Estimates for ideal, clean interfaces

Formula & Functional & Remark & Interfacial work of separation [J/m²] \\
\hline
V$_{3}$S(110) [I$\bar{4}$2m]/PbSe(100) [Fm$\bar{3}$m] interface & ML-estimated r2SCAN+rVV10 & this method failed a lab check: work of separation & 1.45 \\
Pm-3m ScPt3(100) on P42/nmc ZrO2(001) & ML-estimated r2SCAN+rVV10 & this method failed a lab check: work of separation & 1.99 \\
Fe(110) [Im$\bar{3}$m]/Lu(0001) [P6$_{3}$/mmc] interface & ML-estimated r2SCAN+rVV10 & - & 3.96 \\
AuSn(10$\bar{1}$0) [P6$_{3}$/mmc]/WN(10$\bar{1}$0) [P$\bar{6}$m2] interface & ML-estimated r2SCAN+rVV10 & - & 0.9 \\
Ni$_{3}$Sn$_{4}$(100) [C2/m]/Co(10$\bar{1}$1) [P6$_{3}$/mmc] interface & ML-estimated r2SCAN+rVV10 & - & 3.08 \\
KNdS$_{2}$(10$\bar{1}$1) [R$\bar{3}$m]/NaCl(100) [Fm$\bar{3}$m] interface & ML-estimated r2SCAN+rVV10 & - & 0.27 \\
Cu$_{2}$ZnGeSe$_{4}$(101) [I$\bar{4}$2m]/Ba$_{3}$MgNb$_{2}$O$_{9}$(10$\bar{1}$2) [P$\bar{3}$m1] interface & ML-estimated r2SCAN+rVV10 & - & 0.97 \\
Fm-3m ZrN(100) on Pm-3m ZrRu(110) & ML-estimated r2SCAN+rVV10 & - & 2.63 \\
Pd(111) coating on B-terminated HfB$_{2}$(0001) & ML-estimated r2SCAN+rVV10 & this method has passed no lab check, and failed one on pairs that react & 4.58 \\
Ta$_{2}$N(10$\bar{1}$0) [P$\bar{3}$1m]/NdGaO$_{3}$(110) [Pnma] interface & ML-estimated r2SCAN+rVV10 & this method failed a lab check: work of separation & 2.54 \\
P63/mmc Nb2AlC(10-10) on Pmn21 WTe2(001) & ML-estimated r2SCAN+rVV10 & - & 0.93 \\
CdTe(100) [F$\bar{4}$3m]/RuS$_{2}$(100) [Pa$\bar{3}$] interface & ML-estimated r2SCAN+rVV10 & - & 0.53 \\
Na(100) [Im$\bar{3}$m]/LaOF(101) [P4/nmm] interface & ML-estimated r2SCAN+rVV10 & this method failed a lab check: work of separation & 0.39 \\
Dy(10$\bar{1}$0) [P6$_{3}$/mmc]/Ir$_{2}$Si(001) [Pnma] interface & ML-estimated r2SCAN+rVV10 & - & 4.49 \\
Ta$_{2}$N(10$\bar{1}$0) [P$\bar{3}$1m]/SiSe$_{2}$(110) [Ibam] interface & ML-estimated r2SCAN+rVV10 & this method failed a lab check: work of separation & 1.33 \\
MoB(001) [I4$_{1}$/amd]/SrAl$_{4}$O$_{7}$(001) [C2/c] interface & ML-estimated r2SCAN+rVV10 & this method failed a lab check: work of separation & 1.66 \\